Read every value below as a machine-learned estimate of what the stated method would give, not as a calculation or measurement. Some random noise has been added.

With exchange and correlation described by estimated r2SCAN, the energy of segregation (dopant at the optimal interface site minus dopant in the semiconductor) for the Zr interstitial at the junction of amorphous SrO and SiGe(001) (remark: an idealized interface; a learned potential made the glass) is about -3.08 eV.
Density functional theory with estimated HSE06 puts the defect-pair binding energy for GaP (F-43m) with one Pt atom in place of a host Ga atom sitting right next to the Ge_Ga substitutional defect (remark: all defects neutral) at 0.7 eV.
In estimated HSE06, the stepwise interstitial binding energy associated with the complex formed when the Au_i defect joins a monovacancy with two Sb substituted in its first shell in Ge (Fd-3m) (remark: all defects neutral) is 3.2 eV.
According to estimated r2SCAN, the segregation energy (dopant energy at the best interface site minus that inside the semiconductor) for one Ru atom in an interstitial position at the interface of Si(001) with an overlayer of NiGa (CsCl type) (remark: an idealized interface) equals -3.0 eV.
Modelling Al at a site normally held by Ge at the interface of Ge(001) with an overlayer of Li (bcc) (remark: an idealized interface) with estimated r2SCAN, one finds that the segregation energy (dopant energy at the best interface site minus that inside the semiconductor) is -0.81 eV.
This section concerns the TaN (rock salt)/Si(111) heterointerface hosting the S_i defect (remark: an idealized interface), whose interfacial segregation energy in estimated r2SCAN is about -1.3 eV.
The estimated HSE06 result for the pair dissociation energy (energy needed to split the neutral pair into isolated neutral defects) of Sn on the Ge sublattice with one Na atom in an interstitial position as its nearest neighbour in SiGe, ordered as zinc blende (the real alloy is random) is 0.3 eV.
In the estimated r2SCAN+rVV10 description of HfC(001) (rock salt structure) coated with Y(0001), with B at a coverage of 1 ML at the boundary (remark: this method has passed no lab check, and failed one on pairs that react), the film-substrate work of separation (including relaxation, with the impurity remaining on the surface where it is more stable) is about 2.83 J/m2.
For the relaxed work of separation (impurity left on the energetically preferred surface) for the Mo(110)/ZrC(110) (rock salt structure) interface with Cl at a dose of 3.2e14 cm^-2 (remark: this method has passed no lab check, and failed one on pairs that react), the estimated r2SCAN+rVV10 value is 2.7 J/m².
The work of separation after relaxation obtained with estimated r2SCAN+rVV10 for an interface holding 7.0 atoms/nm² of P between Rh(001) and LaPO4(010) (monazite structure) (remark: this method failed a lab check: a work of adhesion's change between two substrates) is 0.5 J/m².
